Compound; Theory; Remark; ΔV_th [V]
amorphous SiO2–HfO2 dielectric stack incorporating a layer of Na–U–O with cation fractions of 75% Na and 25% U; ML-DFT-r2SCAN; "a learned potential made the glass; this method failed a lab check; the HfO2 is largely crystalline"; -1.17
amorphous SiO2/HfO2 interface with 3.6×10¹⁴ tungsten atoms per cm² added as an oxide layer; ML-DFT-r2SCAN; "a learned potential made the glass; this method failed a lab check; the HfO2 is largely crystalline"; -0.22
amorphous SiO2/HfO2 with an oxide layer of 50% Nd and 50% Zr; ML-DFT-r2SCAN; "a learned potential made the glass; this method failed a lab check; the HfO2 is largely crystalline"; -0.35
amorphous SiO2/HfO2 with an oxide layer of 50% Ho and 50% Zr; ML-DFT-r2SCAN; "a learned potential made the glass; this method failed a lab check; the HfO2 is largely crystalline"; -0.21
amorphous SiO2/HfO2 with an oxide layer of 75% Mg and 25% Zr; ML-DFT-r2SCAN; "a learned potential made the glass; this method failed a lab check; the HfO2 is largely crystalline"; -0.28
amorphous SiO2–HfO2 dielectric stack incorporating a layer of Sn–V–O with cation fractions of 75% Sn and 25% V; ML-DFT-r2SCAN; "a learned potential made the glass; this method failed a lab check; the HfO2 is largely crystalline"; -0.08
amorphous SiO2–HfO2 dielectric stack incorporating a layer of Mo–Te–O with cation fractions of 75% Mo and 25% Te; ML-DFT-r2SCAN; "a learned potential made the glass; this method failed a lab check; the HfO2 is largely crystalline"; -0.49
amorphous SiO2–HfO2 dielectric stack incorporating a layer of Eu–Ga–O with cation fractions of 75% Eu and 25% Ga; ML-DFT-r2SCAN; "a learned potential made the glass; this method failed a lab check; the HfO2 is largely crystalline"; -0.33
amorphous SiO2/HfO2 with an oxide layer of 75% Th and 25% La; ML-DFT-r2SCAN; "a learned potential made the glass; this method failed a lab check; the HfO2 is largely crystalline"; -0.46
amorphous SiO2–HfO2 dielectric stack incorporating a layer of Li–Ge–O with cation fractions of 50% Li and 50% Ge; ML-DFT-r2SCAN; "a learned potential made the glass; this method failed a lab check; the HfO2 is largely crystalline"; -0.54
amorphous SiO2/HfO2 with an oxide layer of 75% Ga and 25% Li; ML-DFT-r2SCAN; "a learned potential made the glass; this method failed a lab check; the HfO2 is largely crystalline"; -0.30
amorphous SiO2–HfO2 dielectric stack incorporating a layer of Y–Zr–O with cation fractions of 75% Y and 25% Zr; ML-DFT-r2SCAN; "a learned potential made the glass; this method failed a lab check; the HfO2 is largely crystalline"; -0.31